Surrogate-model predictions

Compound & Space group & Case & Theory & Remark & Result \\
\hline
monoclinic HfO2 & P21/c & Ti on Hf's site next to interstitial vanadium (V, which isn't a vacancy) & surrogate HSE06 & shallow levels aren't counted & transition level above valence band (+3/+2) 2.5 eV \\
alpha-quartz SiO2 & - & extra, interstitial O atom beside Ca replacing a Si atom & surrogate HSE06 & shallow levels aren't counted & energy of the -1/-2 transition above the valence band top 4.29 eV \\